Estimates from a network trained on simulations (not calculations)

ML-r2SCAN run on orthorhombic CaLaIr2Ga [Imm2, no. 44], one gallium and one iridium atom with their lattice sites swapped, charge: 0 finished: energy to exchange two nearby atoms = 0.97 eV
ML-r2SCAN+rVV10 run on tetragonal V2Se [P4/nmm, no. 129], one selenium and one vanadium atom with their lattice sites swapped, charge: 0 finished: energy to exchange two nearby atoms = 3.96 eV
ML-r2SCAN run on cubic Fe2CoRh [Pm-3m, no. 221], one rhodium and one cobalt atom with their lattice sites swapped, charge: 0 finished: energy to exchange two nearby atoms = 0.22 eV
ML-r2SCAN+U run on MgFeAlO4 [Imma], Mg and Al on each other's sites, charge: 0 finished: energy to exchange two nearby atoms = 0.35 eV
ML-r2SCAN run on orthorhombic YCu [Cmcm, no. 63], one copper and one yttrium atom with their lattice sites swapped, charge: 0 finished: energy to exchange two nearby atoms = 2.95 eV
ML-r2SCAN run on orthorhombic SrPdIn2 [Cmcm, no. 63], one indium and one palladium atom with their lattice sites swapped, charge: 0 finished: energy to exchange two nearby atoms = 1.12 eV
ML-r2SCAN run on K6TlF12 [R-3], Tl and K on each other's sites, charge: 0 finished: energy to exchange two nearby atoms = 1.09 eV
ML-r2SCAN run on triclinic Be3SiGe2As6 [P-1, no. 2], one germanium and one beryllium atom with their lattice sites swapped, charge: 0 finished: energy to exchange two nearby atoms = 0.89 eV
ML-r2SCAN run on tetragonal Cu3SbS4 [I-42m, no. 121], one copper and one antimony atom with their lattice sites swapped, charge: 0 finished: energy to exchange two nearby atoms = 1.64 eV
ML-r2SCAN run on CaCoSn [P63mc], Co and Sn on each other's sites, charge: 0 finished: energy to exchange two nearby atoms = 1.65 eV
ML-r2SCAN run on Mn3Bi [I-4], Mn and Bi on each other's sites, charge: 0 finished: energy to exchange two nearby atoms = 1.44 eV
ML-r2SCAN run on tetragonal ZrCo8Cu2Sn [P4/mmm, no. 123], one copper and one zirconium atom with their lattice sites swapped, charge: 0 finished: energy to exchange two nearby atoms = 0.04 eV